Surrogate-model predictions

aluminum(001)/hafnium oxide (210) (polar orthorhombic hafnia type) stack
functional: ML-predicted r2SCAN+rVV10
remark: this method failed a lab check: a work of adhesion's change between two substrates
interfacial cleavage energy: 1.31 J/m2

tetragonal Y2BiO2(103) on a fcc silver(100) substrate
functional: ML-predicted r2SCAN+rVV10
work of separation (WoS): 1.26 J/m2

cubic Mo3Ge(110) on a tetragonal Cu2CdSiTe4(110) substrate
functional: ML-predicted r2SCAN+rVV10
remark: this method failed a lab check: work of separation
work of separation (WoS): 2.69 J/m2

FeB-type zirconium monogermanide (001) on a CrB-type tantalum monoboride (111) substrate
functional: ML-predicted r2SCAN+rVV10
work of separation (WoS): 3.12 J/m2

rhombohedral molybdenum diboride (10-11) on a fcc lead(110) substrate
functional: ML-predicted r2SCAN+rVV10
work of separation (WoS): 2.22 J/m2

hexagonal carbon(0001) on a cubic yttrium dihydride (110) substrate
functional: ML-predicted r2SCAN+rVV10
work of separation (WoS): 1 J/m2

titanium disilicide (010) (Cmcm) on a tetragonal TiGa3(101) substrate
functional: ML-predicted r2SCAN+rVV10
work of separation (WoS): 3.09 J/m2

Fm-3m ThSe(100) on R-3m Sr2NI(0001)
functional: ML-predicted r2SCAN+rVV10
remark: this method failed a lab check: work of separation
work of separation (WoS): 0.31 J/m2

cubic neodymium monoselenide (100) on a fcc aluminum(100) substrate
functional: ML-predicted r2SCAN+rVV10
work of separation (WoS): 1.32 J/m2

Im-3 IrP3(100) on Fd-3m Ge(100)
functional: ML-predicted r2SCAN+rVV10
work of separation (WoS): 1.99 J/m2

P-31m CaSb2O6(10-12) on Fm-3m MnS(100)
functional: ML-predicted r2SCAN+rVV10
work of separation (WoS): 1.04 J/m2

trigonal titanium diselenide (0001) on a hexagonal BaAgSb(0001) substrate
functional: ML-predicted r2SCAN+rVV10
remark: this method failed a lab check: work of separation
work of separation (WoS): 0.78 J/m2

α-Pt2Si(112) on an orthorhombic scandium(III) telluride (001) substrate
functional: ML-predicted r2SCAN+rVV10
remark: this method failed a lab check: work of separation
work of separation (WoS): 1.42 J/m2

orthorhombic Y3Ge5(001) on a perovskite lanthanum lutetium oxide (100) substrate
functional: ML-predicted r2SCAN+rVV10
remark: this method failed a lab check: work of separation
work of separation (WoS): 1.09 J/m2

Fm-3m Pd(110) on P63/mmc YSF(0001)
functional: ML-predicted r2SCAN+rVV10
remark: this method failed a lab check: work of separation
work of separation (WoS): 0.7 J/m2

hexagonal Pd2Ge(11-21) on a B2 VTc(111) substrate
functional: ML-predicted r2SCAN+rVV10
work of separation (WoS): 3.83 J/m2

hexagonal SrPd5(0001) on a tetragonal CoPt(100) substrate
functional: ML-predicted r2SCAN+rVV10
work of separation (WoS): 3.78 J/m2

Td-WTe2(001) on a chalcopyrite zinc tin antimonide (101) substrate
functional: ML-predicted r2SCAN+rVV10
remark: this method failed a lab check: work of separation
work of separation (WoS): 0.35 J/m2

tetragonal zirconia(100) on a cubic titanium nickel tin (110) substrate
functional: ML-predicted r2SCAN+rVV10
work of separation (WoS): 1.86 J/m2

P-6m2 NbN(10-12) on P4/mmm FePt(001)
functional: ML-predicted r2SCAN+rVV10
work of separation (WoS): 3.98 J/m2

monoclinic V2Se9(110) on a rhombohedral LaCuO2(01-12) substrate
functional: ML-predicted r2SCAN+rVV10
work of separation (WoS): 0.52 J/m2

F-43m GaSb(110) on P42/nmc HfO2(001)
functional: ML-predicted r2SCAN+rVV10
work of separation (WoS): 0.28 J/m2

I4/mmm Ca4As2O(001) on R-3c PrAlO3(11-20)
functional: ML-predicted r2SCAN+rVV10
work of separation (WoS): 1.03 J/m2

tetragonal diiron boride (101) on a cubic vanadium dihydride (110) substrate
functional: ML-predicted r2SCAN+rVV10
work of separation (WoS): 3.49 J/m2

Fm-3m LaTe(100) on P-3m1 SrMg2N2(0001)
functional: ML-predicted r2SCAN+rVV10
remark: this method failed a lab check: work of separation
work of separation (WoS): 0.87 J/m2

tetragonal Ba2ZnN2(001) on a hexagonal praseodymium bromide (10-11) substrate
functional: ML-predicted r2SCAN+rVV10
work of separation (WoS): 0.48 J/m2

hexagonal Ti2InN(0001) on an AuCu3-type TmIn3(111) substrate
functional: ML-predicted r2SCAN+rVV10
work of separation (WoS): 3.13 J/m2

fcc copper(110) on a pyrite-type palladium diarsenide (100) substrate
functional: ML-predicted r2SCAN+rVV10
work of separation (WoS): 2.22 J/m2

C15 HfMo2(110) on a tetragonal copper aluminum disulfide (110) substrate
functional: ML-predicted r2SCAN+rVV10
remark: this method failed a lab check: work of separation
work of separation (WoS): 2.77 J/m2

Os(0001) on Si-ended W5Si3(110) (W5Si3 structure)
functional: ML-predicted r2SCAN+rVV10
remark: this method has passed no lab check, and failed one on pairs that react
interfacial cleavage energy: 4.17 J/m2

Fm-3m Ag(111) on P42/mmc PtS(112)
functional: ML-predicted r2SCAN+rVV10
remark: this method failed a lab check: work of separation
work of separation (WoS): 1.65 J/m2

Pm-3m ScPt(111) on Fd-3m SrPd2(100)
functional: ML-predicted r2SCAN+rVV10
work of separation (WoS): 2.49 J/m2